TaMn2FeC (P4/mmm); ML-DFT-r2SCAN; plasma frequency 3.06 eV
ZrTi4Hf3 (P4/mmm); ML-DFT-r2SCAN; plasma frequency 3.45 eV
Ca3AuSi4 (P-6); ML-DFT-r2SCAN; plasma frequency 2.77 eV
Y3SrSc2 (P4/mmm); ML-DFT-r2SCAN; plasma frequency 1.99 eV
Mg4PdIn (I4/mcm); ML-DFT-r2SCAN; plasma frequency 5.53 eV
Zr6Ga2Ge (P63/mmc); ML-DFT-r2SCAN; plasma frequency 2.86 eV
HfTiGa3Fe8Ag (Pmm2); ML-DFT-r2SCAN; plasma frequency 3.35 eV
Eu3Ta4ZnGa27Si7 (P-42m); ML-DFT-r2SCAN; plasma frequency 2.28 eV
RbNbGa5Pt4Rh2 (F-43m); ML-DFT-r2SCAN; plasma frequency 3.00 eV
Ti5ScLa4 (Pmm2); ML-DFT-r2SCAN; plasma frequency 2.26 eV
Y2MnAl2CrGe10 (R3); ML-DFT-r2SCAN; plasma frequency 2.30 eV
SmDyAl2Sb2Rh2 (C2); ML-DFT-r2SCAN; plasma frequency 2.49 eV